Surrogate-model predictions

estimated r2SCAN+rVV10 gives fluorite CaF2(111) deposited on cubic Ge(100) a work of separation of 0.4 J m-2.

estimated r2SCAN+rVV10 gives orthorhombic Mo2C(010) deposited on fcc Pd(100) a work of separation of 4.4 J m-2.

estimated r2SCAN+rVV10 predicts that cubic KZnF3(110) deposited on perovskite NdRhO3(001) has a work of separation of 1.9 J m-2.

estimated r2SCAN+rVV10 gives hexagonal Tm(10-11) deposited on cubic CaO(100) (remark: this method failed a lab check: work of separation) a work of separation of 1.2 J m-2.

estimated r2SCAN+rVV10 predicts that C15 YNi2(111) deposited on cubic NdSe(100) has a work of separation of 1.9 J m-2.

estimated r2SCAN+rVV10 gives Zn(0001) bonded to SrMoO4(112) (scheelite type) (remark: this method failed a lab check: a work of adhesion's change between two substrates) a work of separation of 0.4 J m-2.

estimated r2SCAN+rVV10 gives Heusler Co2FeSi(111) deposited on monoclinic Ni3Sn4(100) a work of separation of 4 J m-2.

estimated r2SCAN+rVV10 predicts that tetragonal Ta5Si3(110) deposited on hexagonal Ru(0001) has a work of separation of 5 J m-2.

estimated r2SCAN+rVV10 predicts that cubic ScPt3(111) deposited on columbite MgNb2O6(010) (remark: this method failed a lab check: work of separation) has a work of separation of 1.7 J m-2.

estimated r2SCAN+rVV10 gives D022 NbGa3(101) deposited on monoclinic ZnWO4(111) (remark: this method failed a lab check: work of separation) a work of separation of 1.1 J m-2.

estimated r2SCAN+rVV10 gives cubic MgAu(110) deposited on hexagonal Sc5Si3(10-10) a work of separation of 2.5 J m-2.

estimated r2SCAN+rVV10 gives cubic Ca(111) deposited on orthorhombic HfTe5(010) a work of separation of 1.9 J m-2.

estimated r2SCAN+rVV10 predicts that cubic LaPt2(111) deposited on cubic ScPd3(111) has a work of separation of 3.3 J m-2.

estimated r2SCAN+rVV10 gives Pt3Sn(111) on TiC(110) (rock salt structure) (remark: this method has passed no lab check, and failed one on pairs that react) a work of separation of 3.8 J m-2.

estimated r2SCAN+rVV10 gives tetragonal CdZnTe2(100) [zincblende (110)] deposited on δ-ZnCl2(010) a work of separation of 0.5 J m-2.

estimated r2SCAN+rVV10 gives orthorhombic Zr3AlN(001) deposited on trigonal MgBe2N2(0001) (remark: this method failed a lab check: work of separation) a work of separation of 1.1 J m-2.

estimated r2SCAN+rVV10 predicts that R-3m HgIn(10-14) on Pnma NiSi(111) has a work of separation of 2.2 J m-2.

estimated r2SCAN+rVV10 predicts that Pm-3m HoRh(100) on Pnma YCuS2(100) (remark: this method failed a lab check: work of separation) has a work of separation of 2.1 J m-2.

estimated r2SCAN+rVV10 predicts that cubic TmMg(100) deposited on tetragonal HfO2(100) (remark: this method failed a lab check: work of separation) has a work of separation of 2 J m-2.

estimated r2SCAN+rVV10 gives AgMg(110) bonded to ZrSiO4(100) (zircon type) (remark: this method failed a lab check: a work of adhesion's change between two substrates) a work of separation of 0.9 J m-2.

estimated r2SCAN+rVV10 gives palmierite-type Ba3P2O8(0001) deposited on wurtzite-derived Zn2PN3(100) a work of separation of 0.7 J m-2.

estimated r2SCAN+rVV10 gives Pnma Cd2GeAs4(001) on F-43m BeS(110) a work of separation of 0.3 J m-2.

estimated r2SCAN+rVV10 gives AgMg(110) bonded to NbC(001) (rock salt type) (remark: this method has passed no lab check, and failed one on pairs that react) a work of separation of 1.6 J m-2.

estimated r2SCAN+rVV10 predicts that Fm-3m Ca(110) on Pm-3m NbIr3(100) has a work of separation of 3.1 J m-2.

estimated r2SCAN+rVV10 gives Pm-3n V3Sn(110) on Im-3m W(110) a work of separation of 6.2 J m-2.

estimated r2SCAN+rVV10 gives orthorhombic BaZnOS(010) deposited on delafossite CuCrO2(1-102) a work of separation of 1.2 J m-2.

estimated r2SCAN+rVV10 gives tetragonal Co2B(211) deposited on rutile IrO2(101) a work of separation of 3.2 J m-2.

estimated r2SCAN+rVV10 gives Im-3m Fe(110) on F-43m SiC(110) (remark: this method failed a lab check: work of separation) a work of separation of 4 J m-2.

estimated r2SCAN+rVV10 gives hexagonal Zr(0001) deposited on rhombohedral NiS(10-11) a work of separation of 4.3 J m-2.

estimated r2SCAN+rVV10 gives bcc K(100) deposited on antifluorite Ir2P(110) a work of separation of 1.4 J m-2.

estimated r2SCAN+rVV10 gives cubic Ti2C(100) deposited on cubic HfN(100) a work of separation of 4.5 J m-2.

estimated r2SCAN+rVV10 gives CuZn(110) on TaB(111) (CrB structure) (remark: this method has passed no lab check, and failed one on pairs that react) a work of separation of 3.3 J m-2.